Learned estimates of DFT results:

With an ML model of a dielectric-dependent hybrid+SOC, we obtain for the LaIn0.5Y0.5O3/CaZr0.25Sn0.75O3 interface, coherently strained to (001)-oriented Ba0.5Pb0.5Zr0.5Ti0.5O3 (remark: this method failed a lab check) a hole barrier from LaIn0.5Y0.5O3 into CaZr0.25Sn0.75O3 of 0.70 eV.
With ML-r2SCAN meta-GGA, we obtain for a single antimony impurity atom in Pd in P6/mmm a solution enthalpy referenced to the pure solute element of -1.60 eV.